crystal	symmetry	case	method	result
AlHfMo (210) surface	Pnma	-	ML-BEEF-vdW, on RPBE's structures	H adsorption energy (BEEF-vdW) -0.87 eV
Cd3Se4Sr (102) surface	I-42m	-	ML-RPBE	ΔE_ads(OOH) at the RPBE level 4.04 eV
Au2HPt2 (102) surface	P4/mmm	-	ML-r2SCAN	E_ad of F using r²SCAN 0.10 eV
CaGe2 (10-18) surface	P63mc	-	ML-RPBE	ΔE_ads(OH) at the RPBE level -1.29 eV
BrO4WY (131) surface	C2/m	-	an ML model of the study of adsorption in HSE06 (starting from r2SCAN's structures)	HSE06 ΔE_ads(S) 1.04 eV
IrPtRh2 (001) surface	C2/c	-	ML-RPBE	ΔE_H (RPBE) -0.40 eV
GeP2Zn (110) surface	I-42d	-	an ML model of the study of adsorption in HSE06 (starting from r2SCAN+rVV10's structures)	HSE06 ΔE_ads(S) -0.02 eV
AsSSc4Se2 (20-1) surface	P2/m	-	ML-RPBE	ΔE_ads(COOH) at the RPBE level -0.90 eV
Au4Ge2Sr (110) surface	C2/m	-	an ML model of the study of adsorption in HSE06+D4 (starting from r2SCAN's structures)	energy change on hydrogen adsorption using the HSE06 hybrid functional with Grimme's D4 dispersion -0.18 eV
MgNi2Pr (0001) surface	R-3m	-	ML-r2SCAN	E_ad of O using r²SCAN -2.40 eV
Cr3Mo (0001) surface	P-6m2	-	ML-r2SCAN	energy of adsorption of CO (r²SCAN meta-GGA) -2.30 eV
L21 InPd2Tm (110) surface	-	-	an ML model of the study of adsorption in HSE06+D4 (starting from r2SCAN's structures)	energy change on hydrogen adsorption using the HSE06 hybrid functional with Grimme's D4 dispersion -0.54 eV
Ta2Si3As	Pmma	(101) surface	ML-RPBE	ΔE_H (RPBE) -0.44 eV
Co2InY2 (001) surface	Immm	-	ML-r2SCAN	E_ad of N using r²SCAN -1.79 eV
Al5Fe5Y2 (001) surface	Pmmm	-	an ML model of the study of adsorption in HSE06 (starting from r2SCAN's structures)	HSE06 ΔE_ads(H) -0.86 eV
Al2W (001) surface	Cmcm	-	an ML model of the study of adsorption in HSE06+D4 (starting from r2SCAN's structures)	adsorption energy E_ads of OH calculated using HSE06 with the D4 dispersion correction -1.19 eV
AsN3Na4 (010) surface	Amm2	-	ML-RPBE	ΔE_H (RPBE) -0.43 eV
MgNiY (010) surface	P21/m	-	ML-RPBE	ΔE_O (RPBE) -2.47 eV
BaIn3Mn (100) surface	Pm-3m	-	ML-r2SCAN	E_ad of O using r²SCAN -1.14 eV
CeFeSi (001) surface	Pnma	-	ML-RPBE	ΔE_H (RPBE) -0.43 eV
Mg2CdS3	Cc	(110) surface	ML-r2SCAN	E_ad of H using r²SCAN 1.54 eV
CGe2La2Ni2 (001) surface	C2/m	-	ML-RPBE	ΔE_C (RPBE) 2.97 eV
Al2ScZn3 (01-12) surface	P-3m1	-	ML-RPBE	ΔE_H (RPBE) -0.21 eV
C9Mg4Mo6Sc6Zn2 (001) surface	C2/m	-	ML-RPBE	ΔE_ads(OH) at the RPBE level -1.43 eV